Machine-learning estimates, not calculations

With ML-estimated HSE06, we obtain for Ga on Zn's site next to interstitial H in zinc-blende ZnSe an energy released by the reaction Ga_Zn(+1) + H_i(-1) → Ga_Zn–H_i(0) of 0.93 eV.
With ML-estimated HSE06, we obtain for a V_B vacancy beside an iron atom occupying a boron site in c-BN (remark: shallow levels aren't counted) a ε(-1/-2) − E_V of 2.99 eV.
Calculations on N at an interstitial site with a single O atom replacing F as its nearest neighbour in fluorite CaF2 with ML-HSE06 yield a stabilization energy of the pair in O_F(0) + N_i(+2) → O_F–N_i(+2) of 1.49 eV.
With surrogate r2SCAN, we obtain for interstitially diffusing Ag, q = +2 in SiO2 (α-quartz) an energy barrier for diffusion (excluding formation) of 0.2 eV.
Calculations on interstitial vanadium diffusion in gallium oxide (C2/m, monoclinic) (β-phase, doubly positive) with ML-r2SCAN yield a migration barrier of 0.92 eV.
With estimated HSE06, we obtain for the Ti_Zr-Fe_i pair in monoclinic ZrO2 (remark: shallow levels aren't counted) a E(+3/+2) − E_VBM of 1.6 eV.
Calculations on the As_Mg-Ge_Mg complex in MgO (Fm-3m) with estimated HSE06 yield an energy lowering upon pairing, As_Mg(-1) + Ge_Mg(-2) → As_Mg–Ge_Mg(-3) of 0.97 eV.
With ML-predicted HSE06, we obtain for Co migration by the interstitial mechanism in ZnO (P63mc) (wurtzite, charge +1) a migration barrier of 0.77 eV.
Calculations on interstitial Nb atoms in charge state +5 in HfSiO4 (I41/amd) (zircon-type) with ML-estimated HSE06 yield an activation energy for migration of 1.22 eV.
With surrogate HSE06, we obtain for O on As's site next to interstitial O in ZB GaAs a binding energy for all-neutral constituents of 0.8 eV.
Calculations on Pd atom at an interstitial site with charge 0 in zinc-blende AlAs with surrogate r2SCAN yield an energy barrier for diffusion (excluding formation) of 0.41 eV.
Calculations on a single Nb atom replacing Si as a nearest neighbour of C at an interstitial site in silicon with estimated HSE06 (remark: shallow levels aren't counted) yield a transition level for +1/0 relative to the VBM of 0.46 eV.
Calculations on mobile interstitial Sn with charge +2 in Sc2O3 (bixbyite) with ML-r2SCAN yield an energy barrier for diffusion (excluding formation) of 1.67 eV.
Calculations on Ta_In bound to a nearest-neighbour In vacancy with charge -1 in bixbyite In2O3 with ML-estimated HSE06 yield a migration barrier of 3.09 eV.
Calculations on the Ge_C-In_Si complex in 4H-SiC (P63mc) with surrogate HSE06 (remark: shallow levels aren't counted) yield a (0/-1) level measured from the valence band maximum of 1.17 eV.
With ML-estimated HSE06, we obtain for the -1 state of H on interstitial sites in TiO2 (P42/mnm) (rutile) a migration barrier of 0.72 eV.
With surrogate HSE06, we obtain for interstitial N next to interstitial vanadium (V, which isn't a vacancy) in monoclinic HfO2 (P21/c) (remark: shallow levels aren't counted) a trap level Et − Ev (-3/-4) of 5.52 eV.
Calculations on Bi in interstitial configuration in charge state +3 in zinc-blende ZnTe with ML-estimated r2SCAN yield an activation energy for migration of 1.31 eV.
Calculations on an extra Cl atom between lattice sites immediately neighbouring Sb substituting for Ge in germanium with estimated HSE06 yield a binding energy (positive if they attract) (Fermi level at the valence band's top) of -0.3 eV.
Calculations on the Li_i defect immediately neighbouring N at an interstitial site in hexagonal GaN with surrogate HSE06 (remark: shallow levels aren't counted) yield a transition level above valence band (+1/0) of 1.72 eV.
With ML-r2SCAN, we obtain for the -2 state of the C interstitial in SiGe (F-43m) (ordered zinc-blende) an energy barrier for diffusion (excluding formation) of 0.81 eV.
Calculations on Al on Ga's site next to interstitial Be in crystalline InGaZnO4, with Ga and Zn ordered in rows with surrogate HSE06 yield a binding energy (positive if they attract) (Fermi level at mid-gap) of 0.06 eV.
Calculations on a complex of Ca substituting for Sn and N substituting for O in rutile SnO2 with ML-estimated HSE06 yield a pair binding energy at total charge -2 of -0.14 eV.
Calculations on substitutional Hf on the Ga site and the W-on-In substitution on neighbouring sites in CuAu-I ordered InGaAs2 (P-4m2) (an ordered alloy) with ML-HSE06 (remark: shallow levels aren't counted) yield a E(+2/+1) − E_VBM of 0.61 eV.